Estimated by a model fitted to DFT

[ML-r2SCAN+rVV10] cubic iridium(111)/anti-Ruddlesden-Popper Ca4P2O(101) stack (remark: this method failed a lab check: work of separation): work of interfacial separation = 2.28 J m⁻²
[ML-r2SCAN+rVV10] tetragonal dizirconium silicide (101)/hexagonal tungsten diboride (0001) stack: work of interfacial separation = 4.24 J m⁻²